Output of a DFT surrogate for known or invented materials (not simulated directly).

At the ML-r²SCAN level, orthorhombic Ba8 Nb1 O18 S2 Tl1 (space group #38) shows an effective mass of electrons of 0.85 m₀.